# A fitted model's guesses for materials that may not exist

Pd2In3Sn [Pn-3m] by ML-DFT-r2SCAN → estimated energy band gap 0.0 eV
Rb2Li2Cr2TeO7 [P-1], (110) surface by ML-DFT-r2SCAN → valence band maximum below the vacuum level 3.9 eV
Pt2Sc2O7 [Fd-3m], at T = 300 K by ML-DFT-r2SCAN → kL (no isotope scattering) 16 W/m-K
HfMnPt6 [P4/mmm], neutral Pt vacancy, Pt-rich by ML-DFT-r2SCAN → ΔEf 1.7 eV
(20-25) ordered Hf0.5Zr0.5C surface [R-3m] by an ML model of the study of adsorption in HSE06 (starting from r²SCAN's structures) → adsorption energy E_ads of O at the HSE06 level -0.2 eV
a-Y22.5Te18.4O36.7N22.5 by ML-r²SCAN with HSE06's shift (remark: a learned potential made the glass; this method failed a lab check) → estimated optical gap E_opt from Tauc extrapolation 2.9 eV
Nb3Ge on top of ZnO(0001) by ML-r²SCAN with HSE06 band edges (remark: this method failed a lab check) → Schottky barrier Φn -0.6 eV
Mo3Ag [I-4], neutral missing Mo atom, under molybdenum-rich conditions by ML-DFT-r2SCAN → ΔEf 2.3 eV
(100) ScGaO3 surface [C2/m] by an ML model of the study of adsorption in HSE06+D4 (starting from r²SCAN's structures) → HSE06-D4 adsorption energy of OH 2.6 eV
elemental tin (Sn) [R-3m], La as a dilute alloying solute by ML-r²SCAN+rVV10 → enthalpy of dissolution of the solute from its elemental form -0.9 eV
La4Ge2As [I-42d], (100) surface by ML-DFT-r2SCAN → electron work function 2.7 eV
monolayer SnSe2 on a Cu(100) electrode by ML-r²SCAN+rVV10 → Wad (unrelaxed) 3.1 J m⁻²